formula, space group, system, functional, remark, result
KSb₄F₁₃, I4̄, -, ML-r2SCAN shifted to the HSE06 gap, -, refractive index at a wavelength of 589 nm 1.66
TiCr₃Pd₁₂, P4/mmm, -, ML-r²SCAN, -, P(E_F) 22 %
V4ZnNi3F24, P-1, -, ML-r2SCAN+U+rVV10, -, predicted minimum direct band gap 1.26 eV
YTi₄Ni₅, P4/mmm, -, ML-r²SCAN, -, calculated density 6.54 g cm⁻³
AsBr₂Cl, Fddd, -, ML-r2SCAN+rVV10, -, c-axis electron effective mass 1.72 mₑ
Ba₂ZnMgPt, P2₁/m, -, ML-r2SCAN+rVV10, -, unscreened free-carrier plasma energy ħω_p 2.51 eV
Cr₄GaAl, P4/mcc, -, ML-r²SCAN, -, ρ_0λ along the best axis 42.1 ×10⁻¹⁶ Ω m²
Zn₃Sb₃Te₂P₃Pb₄, P2₁/m, -, ML-r2SCAN+rVV10 shifted to the HSE06 gap, -, energy at which direct absorption first reaches 10 per micrometre 1.61 eV
RbTmS₂, R3̄m, at 300 kelvin, ML-r²SCAN, -, κ-weighted median phonon relaxation time 13.0 ps
MnHfSnO₆, R3m, -, ML-r2SCAN+U, -, largest atomic magnetic moment 2.62 μB
Pm-3m LaB6(111) on I-42m Cu2CdSnTe4(001), -, -, ML-r2SCAN+rVV10, -, shortest distance across the interface 2.14 angstrom
NdZn₃V₄O₁₂, Im3̄, -, ML-r²SCAN, -, F_vib including zero-point energy at 50 K 64.1 meV/atom
Ce₂InCo₃Ag₂Pt₁₅, P3, -, ML-r²SCAN, -, reflectance at the local minimum of the reflection spectrum 56.7 %
NaCo₂O₄, I4₁/amd, at 300 kelvin, ML-r2SCAN+U, -, 90% thermal conductivity accumulation frequency 324 cm⁻¹
Sr3SiSn6Pt3, P1, -, ML-r²SCAN, "probably metallic, and in good metals electrons carry most of the heat", minimum lattice contribution to the thermal conductivity 0.468 W/(m K)
Sr₂GaWO₆, R3̄, -, ML-r2SCAN+U, -, bulk/shear modulus ratio 2.75
V₂Ga₄Co₄B₂Pd, P1̄, -, ML-r²SCAN, -, longitudinal speed of sound 6.04 km/s
C6H6BaClO4, Cmcm, -, ML-r2SCAN+rVV10 shifted to the HSE06 gap, -, Abbe number 27.6
MnGe₆O₁₃, Pmn2₁, -, ML-r2SCAN+U, -, hole effective mass along [001] 12.6 mₑ
Ti₆VBi₂, P6̄2m, -, ML-r²SCAN, -, max. atomic-sphere spin moment m_s 0.96 μB
TiTa₂N₂, C2/c, -, ML-r²SCAN, -, reflectance at a wavelength of 650 nm 56.9 %
BeGe₉Pd₂, P4/mmm, -, ML-r²SCAN, -, plasma frequency along the direction where it is highest 5.26 eV
Bi₆Ga₁₁TaO₂₈, C2, -, ML-r²SCAN, -, calculated density 7.39 g cm⁻³
RaBi₆As₃PO₂₀, Pc, -, ML-r²SCAN, -, energy separation between the two highest valence bands 0.005 eV